Q: What does ML-r²SCAN give for AuSc5As4 in I4/m, No. 87?
A: The elastic constant (C13) is 52 GPa.

Task: estimate the ML-r²SCAN result for Zr2Sc15Ga12Fe in P4/mmm.
Answer: elastic constant (C13) 73 GPa

Task: estimate the ML-r²SCAN result for Cs3BO3 in P63/m, No. 176.
Answer: elastic constant (C13) 18 GPa

Q: What does ML-r²SCAN give for Pd2AgZn4Al3 in P-3, No. 147?
A: The elastic constant (C13) is 77 GPa.

Task: estimate the ML-r²SCAN result for Sc6Mn5Zn in Cmmm, No. 65.
Answer: elastic constant (C13) 47 GPa

Task: estimate the ML-r²SCAN result for Ho2InSbO7 in Imma, No. 74.
Answer: elastic constant (C13) 121 GPa

Q: What does ML-r2SCAN+rVV10 give for CaY11InS8 in C2221?
A: The elastic constant (C13) is 51 GPa.

Q: What does ML-r²SCAN give for La3Sc5O12 in P1?
A: The elastic constant (C13) is 105 GPa.

Q: What does ML-r²SCAN give for Hg2VO4 in P21/c, No. 14?
A: The elastic constant (C13) is 38 GPa.

Q: What does ML-r²SCAN give for Y2Ir3Sn in R-3m, No. 166?
A: The elastic constant (C13) is 116 GPa.

Task: estimate the ML-r²SCAN result for Zr4MnPd in P4/mcc, No. 124.
Answer: elastic constant (C13) 80 GPa

Task: estimate the ML-r²SCAN result for Ta3Mn4Ge in Pmmm, No. 47.
Answer: elastic constant (C13) 142 GPa

Q: What does ML-r²SCAN give for Pm6Mn3As5Pt2 in Cmmm, No. 65?
A: The elastic constant (C13) is 58 GPa.

Q: What does ML-r²SCAN give for Rh2Ru2CP2 in C2/m, No. 12?
A: The elastic constant (C13) is 176 GPa.

Q: What does ML-r²SCAN give for Ca6RuHf2 in Amm2, No. 38?
A: The elastic constant (C13) is 19 GPa.

Q: What does ML-r²SCAN give for Zr8V6Si7SnPt2 in P-62m, No. 189?
A: The elastic constant (C13) is 91 GPa.